Machine-learning estimates for materials that may not exist.

We ran ML-r²SCAN on RhMgSmGe₂ (I4̄m2) and found that its elastic stiffness constant C44 is 64 GPa.
We ran ML-r²SCAN on Pt₂VTi (Fm3̄m) and found that its elastic stiffness constant C44 is 114 GPa.